Neural-network predictions for real and hypothetical materials (not simulated directly):

When a neutral O vacancy defect in Ra2CaB6O12 (P1) (oxygen-rich environment) is calculated with ML-DFT-r2SCAN, the defect formation energy is 5.8 eV. When a neutral Mg vacancy defect in Mg5Sn2 (P63/mmc) (magnesium-rich environment) is calculated with ML-DFT-r2SCAN, the defect formation energy is 0.0 eV.